Surrogate-model predictions for known or invented materials

NiLaGeF$_{4}$ (I4mm, No. 107); ML-r²SCAN+U; second-order elastic constant C$_{44}$: 21.2 GPa
Ba$_{2}$C$_{3}$ (C2/m, No. 12); ML-r²SCAN; density: 4.63 g/cc
Ca3Ga4NiAu8 (Cmmm); ML-r²SCAN; dip reflectance: 56.9 %
Ca2Pd4Zn3Sn (P-4m2); ML-r²SCAN (remark: probably metallic, and in good metals electrons carry most of the heat); minimum phonon thermal conductivity: 0.546 W m⁻¹ K⁻¹
V$_{2}$O$_{5}$ (P2$_{1}$2$_{1}$2$_{1}$, No. 19); ML-r²SCAN; F$_{vib}$ including zero-point energy at 50 K: 76.8 meV atom⁻¹
BaAg$_{2}$Zn$_{9}$ (I4$_{1}$/amd, No. 141); ML-r²SCAN; intensity reflection coefficient at 633 nm: 69.1 %
Ag$_{2}$W$_{3}$O$_{9}$(SeO$_{3}$) (P31c, No. 159), at T = 300 K; ML-r²SCAN; specific-heat-weighted anharmonic phonon linewidth in percent of frequency: 4.79
KInMo3O8 (P3m1), at 300 K; ML-r²SCAN+U; κ$_{L}$,c: 3.45 W m⁻¹ K⁻¹